Surrogate-model predictions

Calculations on Mo on Hf's site next to interstitial Cu in monoclinic HfO2 with surrogate HSE06 (remark: shallow levels aren't counted) yield a +3/+2 transition level relative to the CBM (downward) of 3.32 eV.
With surrogate HSE06, we obtain for La replacing a Ga atom paired with an O_i interstitial in β-Ga2O3 (remark: shallow levels aren't counted) a charge transition level (+2/+1) below the conduction band minimum of 3.56 eV.
Calculations on the first-neighbour pair formed by P on the Si sublattice and S occupying one Si site in 3C-SiC [F-43m] with ML-predicted HSE06 (remark: shallow levels aren't counted) yield a distance of the +3/+2 level below the conduction band of 1.17 eV.